Surrogate-model predictions

[ML-estimated HSE06] polar orthorhombic HfO2, W substituting for Hf and an interstitial H atom side by side (remark: shallow levels aren't counted): transition level below conduction band (0/-1) = 1.93 eV